Q: What does an ML model of a dielectric-dependent hybrid + SOC give for the PbSnO3/KNbO3 interface, strained to K0.5Ag0.5NbO3 (001) (remark: this method failed a lab check)?
A: The CBM of the second layer relative to the first layer is -0.69 eV.

Q: What does an ML model of a dielectric-dependent hybrid + SOC give for the KTa0.75Sb0.25O3/Sr0.5Pb0.5HfO3 interface, strained to PbZr0.25Sn0.75O3 (001) (remark: this method failed a lab check)?
A: The CBM of the second layer relative to the first layer is 1.43 eV.

Task: estimate the ML model of a dielectric-dependent hybrid + SOC result for the KTa0.5Nb0.5O3/AgNbO3 interface, strained to SrTiO3 (001) (remark: this method failed a lab check).
Answer: CBM of the second layer relative to the first layer -0.23 eV

Task: estimate the ML model of a dielectric-dependent hybrid + SOC result for the SrTi0.75Ge0.25O3/Ba0.5Pb0.5ZrO3 interface, strained to SrTi0.75Ge0.25O3 (001) (remark: this method failed a lab check).
Answer: CBM of the second layer relative to the first layer 0.88 eV

Q: What does an ML model of a dielectric-dependent hybrid + SOC give for the Y0.5Bi0.5Al0.5Lu0.5O3/PbTiO3 interface, strained to SrTiO3 (001) (remark: this method failed a lab check)?
A: The CBM of the second layer relative to the first layer is -1.59 eV.

Task: estimate the ML model of a dielectric-dependent hybrid + SOC result for the SrZr0.25Ti0.75O3/KTa0.5Nb0.5O3 interface, strained to Ba0.5Sr0.5HfO3 (001) (remark: this method failed a lab check).
Answer: CBM of the second layer relative to the first layer -0.39 eV

Q: What does an ML model of a dielectric-dependent hybrid + SOC give for the Ba0.5Sr0.5Sn0.25Ge0.75O3/LaScO3 interface, strained to LSAT (001) (remark: this method failed a lab check)?
A: The CBM of the second layer relative to the first layer is 3.95 eV.

Task: estimate the ML model of a dielectric-dependent hybrid + SOC result for the La0.5Y0.5InO3/KNbO3 interface, strained to LaGaO3 (001) (remark: this method failed a lab check).
Answer: CBM of the second layer relative to the first layer -2.16 eV

Q: What does an ML model of a dielectric-dependent hybrid + SOC give for the LaScO3/YLuO3 interface, strained to BaSnO3 (001) (remark: this method failed a lab check)?
A: The CBM of the second layer relative to the first layer is 0.51 eV.

Q: What does an ML model of a dielectric-dependent hybrid + SOC give for the LaGa0.25Sc0.75O3/CaZr0.75Hf0.25O3 interface, strained to Ba0.5Sr0.5HfO3 (001) (remark: this method failed a lab check)?
A: The CBM of the second layer relative to the first layer is -0.60 eV.

Task: estimate the ML model of a dielectric-dependent hybrid + SOC result for the Ca0.5Pb0.5Zr0.25Hf0.75O3/Ba0.5Pb0.5Sn0.5Ti0.5O3 interface, strained to PbHfO3 (001) (remark: this method failed a lab check).
Answer: CBM of the second layer relative to the first layer -1.15 eV

Q: What does an ML model of a dielectric-dependent hybrid + SOC give for the β-Al0.75Ga1.25O3/β-Al0.75In0.25GaO3 interface, strained to β-Al0.5Ga1.5O3 (001) (remark: this method failed a lab check)?
A: The CBM of the second layer relative to the first layer is -0.24 eV.

Task: estimate the ML model of a dielectric-dependent hybrid + SOC result for the Ba0.5Pb0.5TiO3/AgTa0.5Nb0.5O3 interface, strained to Ba0.5Pb0.5SnO3 (001) (remark: this method failed a lab check).
Answer: CBM of the second layer relative to the first layer 0.01 eV

Task: estimate the ML model of a dielectric-dependent hybrid + SOC result for K0.5Ag0.5TaO3/BiScO3 on BaSnO3(001) (remark: this method failed a lab check).
Answer: CBM of the second layer relative to the first layer 0.38 eV

Task: estimate the ML model of a dielectric-dependent hybrid + SOC result for the β-Al1.25In0.25Ga0.5O3/β-Al0.25Ga1.75O3 interface, strained to β-Al0.25Ga1.75O3 (−201) (remark: this method failed a lab check).
Answer: CBM of the second layer relative to the first layer -0.59 eV

Q: What does an ML model of a dielectric-dependent hybrid + SOC give for the BaZrO3/SrZr0.75Hf0.25O3 interface, strained to LaScO3 (001) (remark: this method failed a lab check)?
A: The CBM of the second layer relative to the first layer is 0.64 eV.